Surrogate-model predictions

Task: estimate the surrogate HSE06 result for As on O's site next to Be on Zr's site in monoclinic ZrO2 in P21/c (remark: shallow levels aren't counted).
Answer: charge-state transition level (1−/3−) referenced to the VBM 3.27 eV

Q: What does estimated HSE06 give for Sc at the Si position complexed with O at the Si position in 4H-SiC?
A: The binding energy for Fermi level in the middle of the gap (positive if bound) is 1.01 eV.

Q: What does estimated HSE06 give for a vacant Ga site complexed with Hf at the Ga position in GaN?
A: The binding energy for (Hf_Ga-Va_Ga)^{2-} from Hf_Ga^{1+} + Va_Ga^{3-} (positive if bound) is 1.88 eV.